Estimates from a network trained on simulations for known or invented materials.

With ML-r2SCAN+rVV10, we obtain for AgMg(110) on MoSi2(001) (molybdenum disilicide structure) (remark: this method failed a lab check) a work of separation of 2.2 J m⁻².

With ML-r2SCAN+rVV10, we obtain for Re(0001) on Ti2N(110) (anti-rutile structure) (remark: this method failed a lab check) a work of separation of 3.9 J m⁻².

Calculations on Sc(0001) on CaWO4(112) (scheelite structure) with ML-r2SCAN+rVV10 (remark: this method failed a lab check) yield a work of separation of 2.6 J m⁻².

Calculations on In(101) deposited on Zr-terminated SrZrO₃(101) with ML-r2SCAN+rVV10 (remark: this method failed a lab check) yield a work of separation of 0.7 J m⁻².